Output of a DFT surrogate for real and hypothetical materials (not simulated directly).

monoclinic Cs₂AuHg(101̄) surface (No. 11); an ML model of the study of adsorption in HSE06+D4 (starting from r2SCAN's structures); adsorption energy of H by HSE06+D4 0.1 eV
tetragonal C₄Cu₂AuSn₈(101) surface (No. 121); ML-RPBE; adsorption energy of H by RPBE -0.3 eV
trigonal Al₉Zn₂Co₅Pd₄Au₂ (No. 164); ML-r2SCAN; energy of formation -0.5 eV/atom
tetragonal BaMn₂Sb₂ (No. 139), T = 300 K; ML-r2SCAN+rVV10; isotopically pure lattice thermal conductivity 2.7 W/(m K)
monoclinic C₁₁H₁₃BrN₂O (No. 4); ML-HSE06; electronic permittivity 2.8
Ga₄₈S₅₂ glass; ML-r2SCAN+rVV10 (remark: a learned potential made the glass); Young's modulus 56 GPa
tetragonal ScMnAl₄ (No. 123); ML-r2SCAN; plasma energy in r2SCAN 3.5 eV
rhombohedral copper sesquioxide (No. 167), O-site Sb; ML-r2SCAN with HSE06 band edges (remark: further charges may be stable); transition level above valence band (+1/0) 1.5 eV
monoclinic K₆Si₂OS₆ (No. 14); ML-r2SCAN+rVV10; mean electron mass 0.4 m_e
tetragonal Al₂GeSe (No. 122), Se-on-Al antisite, in the growth limit that most favours this defect; ML-r2SCAN+rVV10 with HSE06 band edges (remark: further charges may be stable); formation energy with Fermi level in mid gap 3.0 eV
orthorhombic Ca₃HfO₅(010) surface (No. 61), from the bulk band edges; ML-HSE06; ionization energy 5.8 eV
monoclinic Ca₁₅MgZnSn₁₄As₇P₂₃(100) surface (No. 5); ML-BEEF-vdW, on RPBE's structures; adsorption energy of CO by BEEF-vdW -0.4 eV